Approximate values from a learned model (not first-principles results)

Compound  Method  Remark  Result
interface of β-Ga₁.₂₅Al₀.₇₅O₃ with β-Ga₀.₅Al₁.₅O₃ on β-Al₀.₅In₀.₅GaO₃(2̄01)  an ML model of a dielectric-dependent hybrid with spin–orbit coupling  this method failed a lab check  ΔEc (β-Al₁.₅Ga₀.₅O₃ relative to β-Al₀.₇₅Ga₁.₂₅O₃) 0.6 eV
interface of β-AlGa₀.₇₅In₀.₂₅O₃ with β-Ga₁.₅In₀.₅O₃ on β-Ga₂O₃(010)  an ML model of a dielectric-dependent hybrid with spin–orbit coupling  this method failed a lab check  ΔEc (β-In₀.₅Ga₁.₅O₃ relative to β-AlIn₀.₂₅Ga₀.₇₅O₃) -1.1 eV
interface of LaScO₃ with NaNbO₃ on Ba₀.₅Pb₀.₅TiO₃(001)  an ML model of a dielectric-dependent hybrid with spin–orbit coupling  this method failed a lab check  ΔEc (NaNbO₃ relative to LaScO₃) -3.0 eV
NaSbO3/Sr0.5Pb0.5SnO3 on K0.5Ag0.5Nb0.75Sb0.25O3(001)  an ML model of a dielectric-dependent hybrid with spin–orbit coupling  this method failed a lab check  ΔEc (Sr₀.₅Pb₀.₅SnO₃ relative to NaSbO₃) 1.6 eV
YScO3/Ba0.5Sr0.5Sn0.25Ti0.75O3 on BaSn0.75Ge0.25O3(001)  an ML model of a dielectric-dependent hybrid with spin–orbit coupling  this method failed a lab check  ΔEc (Ba₀.₅Sr₀.₅Sn₀.₂₅Ti₀.₇₅O₃ relative to YScO₃) -2.8 eV
interface of PbHfO₃ with YScO₃ on SrTiO₃(001)  an ML model of a dielectric-dependent hybrid with spin–orbit coupling  this method failed a lab check  ΔEc (YScO₃ relative to PbHfO₃) 3.0 eV
interface of NaSb₀.₇₅Nb₀.₂₅O₃ with AgNbO₃ on Y₀.₅Bi₀.₅ScO₃(001)  an ML model of a dielectric-dependent hybrid with spin–orbit coupling  this method failed a lab check  ΔEc (AgNbO₃ relative to NaNb₀.₂₅Sb₀.₇₅O₃) -0.3 eV
interface of NaTaO₃ with Sr₀.₅Ba₀.₅TiO₃ on LaGaO₃(001)  an ML model of a dielectric-dependent hybrid with spin–orbit coupling  this method failed a lab check  ΔEc (Ba₀.₅Sr₀.₅TiO₃ relative to NaTaO₃) -0.5 eV
K0.5Na0.5Ta0.5Sb0.5O3/BaSnO3 on KTa0.5Sb0.5O3(001)  an ML model of a dielectric-dependent hybrid with spin–orbit coupling  this method failed a lab check  ΔEc (BaSnO₃ relative to K₀.₅Na₀.₅Ta₀.₅Sb₀.₅O₃) -1.6 eV
interface of LaInO₃ with AgTaO₃ on BaSnO₃(001)  an ML model of a dielectric-dependent hybrid with spin–orbit coupling  this method failed a lab check  ΔEc (AgTaO₃ relative to LaInO₃) -1.1 eV
interface of β-Ga₂O₃ with β-AlGaO₃ on β-Al₁.₅In₀.₂₅Ga₀.₂₅O₃(010)  an ML model of a dielectric-dependent hybrid with spin–orbit coupling  this method failed a lab check  ΔEc (β-AlGaO₃ relative to β-Ga₂O₃) 1.1 eV
β-Y2O3/β-Al0.25Ga1.75O3 on β-Al1.5In0.5O3(001)  an ML model of a dielectric-dependent hybrid with spin–orbit coupling  this method failed a lab check  ΔEc (β-Al₀.₂₅Ga₁.₇₅O₃ relative to β-Y₂O₃) -1.7 eV
interface of NaTaO₃ with SrHfO₃ on Ba₀.₅Ca₀.₅HfO₃(001)  an ML model of a dielectric-dependent hybrid with spin–orbit coupling  this method failed a lab check  ΔEc (SrHfO₃ relative to NaTaO₃) 2.1 eV
interface of SrSnO₃ with BaSn₀.₅Hf₀.₅O₃ on SrSnO₃(001)  an ML model of a dielectric-dependent hybrid with spin–orbit coupling  this method failed a lab check  ΔEc (BaHf₀.₅Sn₀.₅O₃ relative to SrSnO₃) 2.7 eV
interface of KTaO₃ with CaTiO₃ on KTaO₃(001)  an ML model of a dielectric-dependent hybrid with spin–orbit coupling  this method failed a lab check  ΔEc (CaTiO₃ relative to KTaO₃) 0.1 eV
interface of PbTiO₃ with SrHf₀.₂₅Zr₀.₇₅O₃ on Ba₀.₅Pb₀.₅TiO₃(001)  an ML model of a dielectric-dependent hybrid with spin–orbit coupling  this method failed a lab check  ΔEc (SrZr₀.₇₅Hf₀.₂₅O₃ relative to PbTiO₃) 2.1 eV
interface of SrTiO₃ with Na₀.₅K₀.₅TaO₃ on KNbO₃(001)  an ML model of a dielectric-dependent hybrid with spin–orbit coupling  this method failed a lab check  ΔEc (K₀.₅Na₀.₅TaO₃ relative to SrTiO₃) 0.1 eV
interface of SrTiO₃ with Na₀.₅K₀.₅NbO₃ on GdScO₃(001)  an ML model of a dielectric-dependent hybrid with spin–orbit coupling  this method failed a lab check  ΔEc (K₀.₅Na₀.₅NbO₃ relative to SrTiO₃) -0.6 eV
interface of PbTiO₃ with Ag₀.₅K₀.₅NbO₃ on KTaO₃(001)  an ML model of a dielectric-dependent hybrid with spin–orbit coupling  this method failed a lab check  ΔEc (K₀.₅Ag₀.₅NbO₃ relative to PbTiO₃) -0.4 eV
interface of Ba₀.₅Sr₀.₅Zr₀.₂₅Hf₀.₇₅O₃ with LaY₀.₅Al₀.₅O₃ on KTaO₃(001)  an ML model of a dielectric-dependent hybrid with spin–orbit coupling  this method failed a lab check  ΔEc (LaAl₀.₅Y₀.₅O₃ relative to Ba₀.₅Sr₀.₅Zr₀.₂₅Hf₀.₇₅O₃) 1.3 eV
interface of β-AlGaO₃ with β-Ga₀.₅Al₁.₅O₃ on β-Al₀.₂₅Ga₁.₇₅O₃(001)  an ML model of a dielectric-dependent hybrid with spin–orbit coupling  this method failed a lab check  ΔEc (β-Al₁.₅Ga₀.₅O₃ relative to β-AlGaO₃) 0.4 eV
interface of Ba₀.₅Pb₀.₅Zr₀.₅Ge₀.₅O₃ with KTaO₃ on SrTiO₃(001)  an ML model of a dielectric-dependent hybrid with spin–orbit coupling  this method failed a lab check  ΔEc (KTaO₃ relative to Ba₀.₅Pb₀.₅Zr₀.₅Ge₀.₅O₃) -1.3 eV
interface of PbHfO₃ with LaSc₀.₇₅Al₀.₂₅O₃ on LaAl₀.₂₅Sc₀.₇₅O₃(001)  an ML model of a dielectric-dependent hybrid with spin–orbit coupling  this method failed a lab check  ΔEc (LaAl₀.₂₅Sc₀.₇₅O₃ relative to PbHfO₃) 2.2 eV
SrHfO3/NaTa0.5Sb0.5O3 on Ba0.5Sr0.5TiO3(001)  an ML model of a dielectric-dependent hybrid with spin–orbit coupling  this method failed a lab check  ΔEc (NaTa₀.₅Sb₀.₅O₃ relative to SrHfO₃) -1.5 eV
interface of Ba₀.₅Ca₀.₅Hf₀.₂₅Sn₀.₇₅O₃ with KNb₀.₂₅Ta₀.₇₅O₃ on LaAl₀.₇₅Sc₀.₂₅O₃(001)  an ML model of a dielectric-dependent hybrid with spin–orbit coupling  this method failed a lab check  ΔEc (KTa₀.₇₅Nb₀.₂₅O₃ relative to Ba₀.₅Ca₀.₅Hf₀.₂₅Sn₀.₇₅O₃) -1.6 eV
interface of β-Al₁.₅In₀.₂₅Ga₀.₂₅O₃ with β-AlGaO₃ on β-Al₀.₇₅Ga₁.₂₅O₃(001)  an ML model of a dielectric-dependent hybrid with spin–orbit coupling  this method failed a lab check  ΔEc (β-AlGaO₃ relative to β-Al₁.₅In₀.₂₅Ga₀.₂₅O₃) 0.1 eV
interface of SrTi₀.₇₅Sn₀.₂₅O₃ with AgTaO₃ on SrTiO₃(001)  an ML model of a dielectric-dependent hybrid with spin–orbit coupling  this method failed a lab check  ΔEc (AgTaO₃ relative to SrSn₀.₂₅Ti₀.₇₅O₃) 0.1 eV
AgTaO3/La0.5Y0.5ScO3 on SrTiO3(001)  an ML model of a dielectric-dependent hybrid with spin–orbit coupling  this method failed a lab check  ΔEc (La₀.₅Y₀.₅ScO₃ relative to AgTaO₃) 2.5 eV
interface of Sr₀.₅Pb₀.₅Hf₀.₅Ti₀.₅O₃ with KNbO₃ on LSAT(001)  an ML model of a dielectric-dependent hybrid with spin–orbit coupling  this method failed a lab check  ΔEc (KNbO₃ relative to Sr₀.₅Pb₀.₅Hf₀.₅Ti₀.₅O₃) -1.5 eV
interface of PbGe₀.₇₅Zr₀.₂₅O₃ with KNb₀.₅Ta₀.₅O₃ on Sr₀.₅Pb₀.₅ZrO₃(001)  an ML model of a dielectric-dependent hybrid with spin–orbit coupling  this method failed a lab check  ΔEc (KTa₀.₅Nb₀.₅O₃ relative to PbZr₀.₂₅Ge₀.₇₅O₃) -0.4 eV
β-Al1.5Ga0.5O3/β-Al0.75In0.5Ga0.75O3 on β-Ga2O3(−201)  an ML model of a dielectric-dependent hybrid with spin–orbit coupling  this method failed a lab check  ΔEc (β-Al₀.₇₅In₀.₅Ga₀.₇₅O₃ relative to β-Al₁.₅Ga₀.₅O₃) -1.0 eV
interface of NaTaO₃ with Pb₀.₅Ca₀.₅SnO₃ on LaAl₀.₅Ga₀.₅O₃(001)  an ML model of a dielectric-dependent hybrid with spin–orbit coupling  this method failed a lab check  ΔEc (Ca₀.₅Pb₀.₅SnO₃ relative to NaTaO₃) 0.3 eV